Estimated by a model fitted to DFT

Al-terminated V2AlC(0001) (211 MAX type)/Li(110) interface; surrogate r2SCAN+rVV10 (remark: this method has passed no lab check, and failed one on pairs that react); work of separation (WoS) 1.82 J/m²
rock-salt ErAs(100)/chalcopyrite AgInTe2(001); surrogate r2SCAN+rVV10 (remark: this method failed a lab check: work of separation); work of interfacial separation 0.66 J/m²
hexagonal Sr(10-11)/orthorhombic FeB(110); surrogate r2SCAN+rVV10; work of interfacial separation 2.05 J/m²
hexagonal Ti(10-10)/tetragonal FeNi(001); surrogate r2SCAN+rVV10; work of interfacial separation 4.88 J/m²
tetragonal Cr5B3(101)/FeB-type ZrGe(110); surrogate r2SCAN+rVV10; work of interfacial separation 3.74 J/m²
rock-salt InTe(111)/trigonal SrZn2As2(0001); surrogate r2SCAN+rVV10 (remark: this method failed a lab check: work of separation); work of interfacial separation 0.79 J/m²
bcc Li(100)/orthorhombic YGe3(021); surrogate r2SCAN+rVV10; work of interfacial separation 1.9 J/m²
hexagonal CuS(0001)/rhombohedral Al4C3(0001); surrogate r2SCAN+rVV10 (remark: this method failed a lab check: work of separation); work of interfacial separation 1.08 J/m²
orthorhombic Ti3B4(001)/monoclinic AlNbO4(110); surrogate r2SCAN+rVV10 (remark: this method failed a lab check: work of separation); work of interfacial separation 2.05 J/m²
rhombohedral Pt2Te3(0001)/C15 HfMo2(111); surrogate r2SCAN+rVV10; work of interfacial separation 2.34 J/m²
TaN-terminated Ta2N(11−21) (ε-Fe2N type)/Zr(0001) interface; surrogate r2SCAN+rVV10 (remark: this method has passed no lab check, and failed one on pairs that react); work of separation (WoS) 4.4 J/m²
hexagonal Tc(0001)/cubic Mo3Ge(100); surrogate r2SCAN+rVV10; work of interfacial separation 4.45 J/m²
cubic TaN(100)/marcasite-type NiSb2(101); surrogate r2SCAN+rVV10; work of interfacial separation 1.71 J/m²
R-3 Pd20Te7(01-12) on Im-3m Nb(110); surrogate r2SCAN+rVV10; work of interfacial separation 3.71 J/m²
rock-salt PaAs(100)/fcc Ni(100); surrogate r2SCAN+rVV10; work of interfacial separation 3.61 J/m²
L21 Co2FeAl(110)/cubic SiGe(110); surrogate r2SCAN+rVV10 (remark: this method failed a lab check: work of separation); work of interfacial separation 3.19 J/m²
cubic LuRh2(111)/hexagonal WN(10-10); surrogate r2SCAN+rVV10; work of interfacial separation 2.77 J/m²
cubic LaRh2(111)/fcc Au(100); surrogate r2SCAN+rVV10; work of interfacial separation 2.89 J/m²
AlB2-type YSi2(10-10)/cubic NaBr(110); surrogate r2SCAN+rVV10 (remark: this method failed a lab check: work of separation); work of interfacial separation 0.36 J/m²
Pm-3m Ni3Ge(100) on P63/mmc CaIn2P2(0001); surrogate r2SCAN+rVV10 (remark: this method failed a lab check: work of separation); work of interfacial separation 2.97 J/m²
β′-TaRu(101)/orthorhombic Cr3C2(101); surrogate r2SCAN+rVV10; work of interfacial separation 4.86 J/m²
rhombohedral SrSn2As2(0001)/hexagonal Ti5Si3(0001); surrogate r2SCAN+rVV10; work of interfacial separation 2.04 J/m²
P-6m2 WC(10-10) on Fd-3m MgRh2O4(110); surrogate r2SCAN+rVV10 (remark: this method failed a lab check: work of separation); work of interfacial separation 2.96 J/m²
R-3m Bi(01-15) on F-43m ZnSe(110); surrogate r2SCAN+rVV10 (remark: this method failed a lab check: work of separation); work of interfacial separation 0.34 J/m²
bcc Li(110)/rhombohedral KPrS2(10-14); surrogate r2SCAN+rVV10 (remark: this method failed a lab check: work of separation); work of interfacial separation 0.67 J/m²
rock-salt HoS(100)/orthorhombic Sr2Si(100); surrogate r2SCAN+rVV10 (remark: this method failed a lab check: work of separation); work of interfacial separation 0.74 J/m²
tetragonal W5Si3(110)/triclinic Te3SeO8(001); surrogate r2SCAN+rVV10 (remark: this method failed a lab check: work of separation); work of interfacial separation 3.82 J/m²
rhombohedral GaBO3(10-14)/rhombohedral RbLuSe2(10-14); surrogate r2SCAN+rVV10; work of interfacial separation 0.59 J/m²
Pm-3m ScF3(110) on Pm-3m SrTiO3(100); surrogate r2SCAN+rVV10; work of interfacial separation 0.77 J/m²
P6/mmm YSi2(11-20) on Pa-3 PtP2(100); surrogate r2SCAN+rVV10 (remark: this method failed a lab check: work of separation); work of interfacial separation 1.64 J/m²
rock-salt LiI(100)/orthorhombic SrCaGe(001); surrogate r2SCAN+rVV10; work of interfacial separation 0.62 J/m²
rutile IrO2(101)/cubic CoSi2(110); surrogate r2SCAN+rVV10; work of interfacial separation 3.66 J/m²